Surrogate-model predictions

formula  method  remark  W_sep [J/m^2]
Tm(10-10)/HfTe3(001) interface  ML-predicted r2SCAN+rVV10  -  2.14
Fd-3m LuIr2(111) on P63/mmc Hf2S(0001)  ML-predicted r2SCAN+rVV10  -  5.19
Be(0001)/MoC(10−10) (tungsten carbide type) stack  ML-predicted r2SCAN+rVV10  this method has passed no lab check, and failed one on pairs that react  4.48
TaSe3(001)/SrIn2P2(0001) interface  ML-predicted r2SCAN+rVV10  this method failed a lab check: work of separation  1.12
BaNb7O9(001)/NdOCl(001) interface  ML-predicted r2SCAN+rVV10  this method failed a lab check: work of separation  0.89
Nb2B3(010)/LuNbO4(110) interface  ML-predicted r2SCAN+rVV10  this method failed a lab check: work of separation  1.45
Re(10-10)/AcH2(110) interface  ML-predicted r2SCAN+rVV10  -  1.91
F-43m GaAs(110) on P4/nmm LaSF(001)  ML-predicted r2SCAN+rVV10  -  0.29
HgCdTe2(112) [zincblende (110)]/Ga2AsP(100) [zincblende (110)] interface  ML-predicted r2SCAN+rVV10  -  0.64
I4/m Ti4O5(101) on R-3m YOF(01-12)  ML-predicted r2SCAN+rVV10  this method failed a lab check: work of separation  1.86
Sr(111)/NbB(010) (CrB type) stack  ML-predicted r2SCAN+rVV10  this method has passed no lab check, and failed one on pairs that react  1.66
Pd(001) on La-ended La2SiO5(010) (X1 oxyorthosilicate structure)  ML-predicted r2SCAN+rVV10  this method failed a lab check: a work of adhesion's change between two substrates  1.11
InP(110)/CaIn2P2(10-10) interface  ML-predicted r2SCAN+rVV10  -  0.89
Sn(101)/XeF2(101) interface  ML-predicted r2SCAN+rVV10  this method failed a lab check: work of separation  1.76
Cu(111)/MgGeP2(110) interface  ML-predicted r2SCAN+rVV10  this method failed a lab check: work of separation  1.9
C2/c Pd5B2(100) on Pm-3m SrTl(110)  ML-predicted r2SCAN+rVV10  -  2.35
V2AlC(10-10)/ZrCl2(0001) interface  ML-predicted r2SCAN+rVV10  this method failed a lab check: work of separation  0.16
P-43m Cu3NbS4(100) on P63/mmc TlInS2(10-10)  ML-predicted r2SCAN+rVV10  -  0.71
PrH2(111)/trigonal La2O3(0001) interface  ML-predicted r2SCAN+rVV10  this method failed a lab check: work of separation  1.68
YB12(110)/NdSb(100) interface  ML-predicted r2SCAN+rVV10  -  1.91
Ca4Sb2O(001)/Zr3GeO8(101) interface  ML-predicted r2SCAN+rVV10  -  1.63
Sn(101)/Ni3N(10-11) interface  ML-predicted r2SCAN+rVV10  -  3.34
Nb3Au(110)/KLaO2(10-14) interface  ML-predicted r2SCAN+rVV10  this method failed a lab check: work of separation  1.39
TiN(001) on Sr-ended SrVO3(001) (cubic perovskite structure)  ML-predicted r2SCAN+rVV10  this method has passed no lab check, and failed one on pairs that react  0.93